Output of a DFT surrogate for known or invented materials (not first-principles results):

BeW on amorphous ZrO2; ML-r2SCAN (remark: a learned potential made the glass); unrelaxed work of separation 3.2 J/m^2
YIn on CdZnTe2(110); ML-r2SCAN; energy per unit interface area -0.7 J/m^2